{"formula": "NiGe(001) (Pnma)/BaSiO₃(001) (P2₁2₁2₁) Schottky contact", "xc": "ML-r2SCAN+rVV10 with HSE06 band edges", "remark": "this method failed a lab check", "ΦBn [eV]": 2.09}
{"formula": "AlAs₀.₅P₀.₅/Al₀.₂₅Ga₀.₇₅As₀.₈₁₂₅P₀.₁₈₇₅ interface, coherently strained to (001)-oriented GaAs₀.₈₇₅P₀.₁₂₅", "xc": "ML-HSE06 + spin-orbit coupling", "remark": "this method failed a lab check", "conduction band lineup (second layer measured from the first layer) [eV]": 0.44}
{"formula": "melt-quenched amorphous Ge₁₇Sb₃₀Te₄₇S₆ (at.%)", "xc": "an ML model of a learned potential", "specific mass [g cm⁻³]": 5.67}
{"formula": "BiPtS", "sg": "P2₁3", "case": "V_Pt×, Pt-rich regime", "xc": "ML-DFT-r2SCAN", "formation enthalpy [eV]": 0.50}
{"formula": "Rb3CuGe2Mo2O12", "sg": "P-1", "xc": "ML-r2SCAN+rVV10", "effective mass of electrons [m_e]": 9.4}
{"formula": "SnN₂Se₂", "sg": "C2/m", "case": "V_N×, N-rich regime", "xc": "ML-DFT-r2SCAN", "formation enthalpy [eV]": 2.03}
{"formula": "C₂₈H₂₉NO₅", "sg": "P1", "xc": "ML-DFT-r2SCAN", "high-frequency dielectric constant": 2.73}
{"formula": "C₁₀H₂₀O₂Si", "sg": "P2/c", "xc": "ML-PBEsol+U", "high-frequency dielectric constant": 2.45}
{"formula": "P-6m2 WC(10-10) on P63/mmc WSe2(0001)", "xc": "ML-r2SCAN+rVV10", "remark": "this method failed a lab check", "W_sep [J m-2]": 0.42}
{"formula": "TlSc₂AlAs₄", "sg": "I-4", "case": "(0 0 1) facet", "xc": "ML-DFT-r2SCAN", "surface energy [J m-2]": 0.69}
{"formula": "Pt", "case": "Ag as a dilute alloying solute", "xc": "ML-DFT-r2SCAN", "solution enthalpy referenced to the pure solute element [eV]": 0.06}
{"formula": "melt-quenched amorphous Ti₅Sb₂₀Se₇₅ (at.%)", "xc": "ML-r2SCAN with HSE06's shift", "remark": "a learned potential made the glass; this method failed a lab check", "estimated Tauc bandgap Eg [eV]": 1.20}
{"formula": "K in Pd at 550 K", "xc": "ML-DFT-r2SCAN", "ΔG_seg (bulk → GB) [eV]": -0.98}
{"formula": "Ba₆Nb₂O₁₁", "sg": "P6₃", "xc": "ML-DFT-r2SCAN", "remark": "without LO-TO splitting", "highest-frequency Γ mode without LO–TO splitting [1/cm]": 761}
{"formula": "BaGaCu3Sb2P", "sg": "P3m1", "xc": "ML-DFT-r2SCAN", "K0 [GPa]": 67}
{"formula": "monolayer Sb2Te3 on 1T-TaSe2", "xc": "ML-r2SCAN+rVV10", "unrelaxed W_sep [J m-2]": 0.29}
{"formula": "Y₅In₂O₂", "sg": "Imma", "xc": "ML-DFT-r2SCAN", "estimated band gap Eg [eV]": 0.00}
{"formula": "PbMg₂₃Zn₈S₃₂", "sg": "P-42m", "xc": "ML-r2SCAN+U and PBEsol+U", "high-frequency dielectric constant": 4.43}
{"formula": "Sc₂O₂S(0001) (P6₃/mmc)/CaTe(110) (Fm-3m) heterostructure", "xc": "ML-r2SCAN+rVV10 with HSE06 band edges", "valence band lineup (film measured from the substrate) [eV]": -1.54}
{"formula": "amorphous Nb20As14Te66", "xc": "ML-r2SCAN+rVV10", "remark": "a learned potential made the glass", "modulus of elasticity in tension [GPa]": 24.9}
{"formula": "LiTiAu6", "sg": "Fm-3m", "xc": "ML-DFT-r2SCAN", "plasma frequency ωp [eV]": 4.07}
{"formula": "Cu2TlGaS4", "sg": "I-42m", "xc": "ML-DFT-HSE06", "estimated band gap Eg [eV]": 0.69}
{"formula": "film of Pt(001) on CuAl2-type Ta₂Si(101)", "xc": "ML-r2SCAN+rVV10", "remark": "this method failed a lab check", "W_sep [J m-2]": 5.52}
{"formula": "CaAgScS3", "sg": "P21/m", "case": "Cd on Ag's site", "xc": "ML-r2SCAN with HSE06 band edges", "remark": "further charges may be stable", "charge-state transition level (0/+1) referenced to the VBM [eV]": 1.47}
{"formula": "Mo3Os", "sg": "Pm-3n", "case": "(210) surface", "xc": "ML-r2SCAN+rVV10", "surface energy [J m-2]": 3.52}
{"formula": "Cr₄Cu₃As", "sg": "I4/mmm", "xc": "ML-DFT-r2SCAN", "estimated band gap Eg [eV]": 0.00}
{"formula": "Ba₀.₅Ca₀.₅HfO₃/Sr₀.₅Pb₀.₅HfO₃ interface, coherently strained to (001)-oriented PrScO₃", "xc": "an ML model of a dielectric-dependent hybrid + spin-orbit coupling", "remark": "this method failed a lab check", "valence band lineup (first layer measured from the second layer) [eV]": -1.27}
{"formula": "LaGeMn", "sg": "I-4m2", "xc": "ML-DFT-r2SCAN", "K0 [GPa]": 67}
{"formula": "TaMn₃B₁₂", "sg": "Im-3m", "xc": "ML-DFT-r2SCAN", "K0 [GPa]": 244}
{"formula": "Ta16S31", "sg": "R3m", "xc": "ML-DFT-HSE06", "estimated band gap Eg [eV]": 0.00}
{"formula": "AgMgScSe₃", "sg": "R3m", "case": "In_Sc", "xc": "ML-DFT-HSE06", "remark": "further charges may be stable", "charge-state transition level (0/+1) referenced to the VBM [eV]": 0.01}
{"formula": "MgMnAl₃In₃Rh₄", "sg": "P4/mmm", "xc": "ML-DFT-r2SCAN", "shear modulus of elasticity [GPa]": 55}